Crystal & Space group & Theory & Result \\
\hline
CuTi8O16 & P1 & ML-r2SCAN+U & effective mass of electrons 11.0 m_0 \\
Ba2LiGaAl6 & R-3m & ML-r2SCAN & plasma energy 3.17 eV \\